Surrogate-model predictions

ML-HSE predicts that P_Si–Cu_i in quartz (silica) (P3_221, No. 154) (remark: shallow levels aren't counted) has a charge-state transition level (-2/0) referenced to the VBM of 7.15 eV.